Estimated by a model fitted to DFT

{"formula": "tetragonal trinickel phosphide (110) with a hexagonal dysprosium(0001) overlayer", "xc": "surrogate r2SCAN+rVV10", "W_sep [J/m²]": 3.46}
{"formula": "cubic YZn(100) with a hexagonal Ru7B3(10-10) overlayer", "xc": "surrogate r2SCAN+rVV10", "W_sep [J/m²]": 4.57}